Within ML-r2SCAN, Mn<sub>2</sub>ZrGa (Fm-3m, cubic) is found to have a bulk modulus K of 89 GPa.
Sr<sub>9</sub>Ga<sub>3</sub>Ir<sub>6</sub>Pt<sub>4</sub>O<sub>33</sub> (P2<sub>1</sub>/m, monoclinic) was studied in ML-r2SCAN, where its bulk modulus K equals 163 GPa.
Within ML-r2SCAN, TaAl<sub>2</sub>Si (I4/mmm, tetragonal) is found to have a bulk modulus K of 150 GPa.
TiGeO<sub>3</sub> (I4, tetragonal) was studied in ML-r2SCAN, where its bulk modulus K equals 40.7 GPa.